Estimated by a model fitted to DFT

We ran ML-estimated HSE06 on Fe on Hf's site next to interstitial N in monoclinic HfO2 (space group P21/c) and found that its pairing energy (isolated defects minus complex) for Fermi energy at mid-gap is 0.58 eV.